Rough figures, taken from calculations and perturbed at random

Task: estimate the approximate HSE06 result for Si on B's site next to a vacancy of N in c-BN (remark: v_N can rearrange into a lower defect).
Answer: binding energy (positive if they attract) (Si_B(+1) + v_N(-1) → Si_B–v_N(0)) 4.83 eV

Task: estimate the approximate HSE06 result for Sn on the Ge sublattice with As occupying one Si site as its nearest neighbour in zinc-blende SiGe (F-43m) (an ordered alloy) (remark: As_Si–Sn_Ge(+1) can rearrange into a lower defect; Sn_Ge(0) can rearrange into a lower defect).
Answer: binding energy (Fermi level at the conduction band's bottom) -0.03 eV

Task: estimate the approximate HSE06 result for C substituting for O in the first coordination shell of one C atom in place of a host Al atom in α-Al2O3 (remark: a level of C_Al–C_O may be missing).
Answer: transition level above valence band (0/-1) 3.6 eV

Q: What does approximate HSE06 give for a nearest-neighbor pair of an extra, interstitial H atom and O at a N site in wurtzite AlN (remark: at or just beyond a band edge in HSE06)?
A: The transition level for 0/-2 relative to the VBM is 5.19 eV.